Compound & Functional & Remark & Interfacial work of separation [J/m²] \\
\hline
film of Y(0001) on ZrSiO$_{4}$(101) & ML-r2SCAN+rVV10 & this method failed a lab check & 2.0 \\
film of Pd(111) on diamond-type C(110) & ML-r2SCAN+rVV10 & this method failed a lab check & 4.3 \\
film of Ag(001) on NaCl(110) & ML-r2SCAN+rVV10 & this method failed a lab check & 0.5 \\
film of Co(0001) on Ni$_{2}$Si(210) & ML-r2SCAN+rVV10 & this method failed a lab check & 4.1 \\
film of Ni(001) on C54-type TiSi$_{2}$(111) & ML-r2SCAN+rVV10 & this method failed a lab check & 4.3 \\
film of Hf(0001) on V-terminated VB$_{2}$(0001) & ML-r2SCAN+rVV10 & this method failed a lab check & 4.8 \\
film of Cu$_{3}$Au(111) on ThO$_{2}$(110) & ML-r2SCAN+rVV10 & this method failed a lab check & 0.9 \\
film of Ni(111) on KTaO$_{3}$(110) & ML-r2SCAN+rVV10 & this method failed a lab check & 1.1 \\
film of Zn(0001) on baddeleyite-type HfO$_{2}$(001) & ML-r2SCAN+rVV10 & this method failed a lab check & 0.6 \\
film of Al(001) on Al-terminated Nb$_{2}$AlC(0001) & ML-r2SCAN+rVV10 & this method failed a lab check & 2.5 \\
film of Rh(111) on baddeleyite-type ZrO$_{2}$(001) & ML-r2SCAN+rVV10 & this method failed a lab check & 1.6 \\
film of Pt(111) on Sc-terminated ScB$_{2}$(0001) & ML-r2SCAN+rVV10 & this method failed a lab check & 5.5 \\